Approximate values from a learned model (not calculations)

Hf6Sc5AgSe17S9 (P2/c) by ML-DFT-r2SCAN -> mean electron mass 0.62 m_e
YTiNiPb2F12 (Pnma) by ML-r²SCAN+U+rVV10 -> mean electron mass 27.3 m_e
potassium calcium cadmium arsenide K2CaCdAs2 (Pmc2_1) by ML-r²SCAN+rVV10 -> mean electron mass 0.134 m_e
Sr2Ca4Nb3Bi3O18 (Pma2) by ML-r²SCAN+rVV10 -> mean electron mass 0.68 m_e
CsRb3Zn10P8 (P-42m) by ML-r²SCAN+rVV10 -> mean electron mass 0.29 m_e
lead molybdenum vanadium oxide PbMoV2O8 (C2/c) by ML-r²SCAN+U -> mean electron mass 4.1 m_e
Mg3Tl44Te11S14 (P31m) by ML-r²SCAN+rVV10 -> mean electron mass 0.42 m_e
NaAlVO4F (C2/c) by ML-DFT-r2SCAN -> mean electron mass 4.7 m_e
cesium lithium aluminum phosphide Cs9Li3Al4P8 (Cmce) by ML-r²SCAN+rVV10 -> mean electron mass 0.88 m_e
lithium uranium chloride Li2UCl6 (Fm-3m) by ML-r²SCAN+rVV10 -> mean electron mass 13.1 m_e
Rb2Sn2Ge2O7 (P-3m1) by ML-DFT-r2SCAN -> mean electron mass 0.58 m_e
C7H6CuN4 (Cmcm) by ML-r²SCAN+rVV10 -> mean electron mass 12.9 m_e
Mn2SeO6 (P2_1/c) by ML-r²SCAN+U -> mean electron mass 2.11 m_e
lanthanum nickel oxide La4NiO7 (C2/m) by ML-DFT-r2SCAN -> mean electron mass 0.93 m_e
Hf2GeO6 (R-3c) by ML-DFT-r2SCAN -> mean electron mass 1.10 m_e
Ca8Ge7MoO24 (P2_1/m) by ML-DFT-r2SCAN -> mean electron mass 1.88 m_e